# Machine-learning estimates for possibly hypothetical materials

[an ML model of a dielectric-dependent hybrid + SOC] β-Al1.5In0.25Ga0.25O3/β-Al0.5In0.25Ga1.25O3 interface, pseudomorphic on β-Al0.75Ga1.25O3(010) (remark: this method failed a lab check): barrier height for electrons going from β-Al1.5In0.25Ga0.25O3 to β-Al0.5In0.25Ga1.25O3 = -0.8 eV
[ML-DFT (r2SCAN)] amorphous Ca82B15N3 (remark: a learned potential made the glass; the modulus is about 15% above a fully relaxed glass's): Young's modulus (Y) = 20 GPa
[ML-r²SCAN+rVV10] melt-quenched amorphous Hf0.53Al0.31Zr0.13Ti0.03O1.532N0.209 (remark: a learned potential made the glass): formation energy = -3.3 eV atom⁻¹
[ML-r²SCAN+rVV10] Ta(110) on LaInO3(100) (orthorhombic perovskite structure) (remark: this method failed a lab check): work of separation = 3.3 J/m2
[ML-r²SCAN+U] FeZn3B6O13 [Cm, no. 8] (remark: without LO-TO splitting): top zone-centre optical mode = 1183 cm^-1
[ML-DFT (r2SCAN)] TaSc4C5(310) surface [I4/m, no. 87]: work function φ = 4.3 eV
[ML-r²SCAN+rVV10] Sr2NF (strontium nitride fluoride) [R-3m, no. 166]: modulus of elasticity in shear = 38 GPa
[ML-DFT (r2SCAN)] AuSnSc2 [P4/mmm, no. 123]: plasma energy = 4.3 eV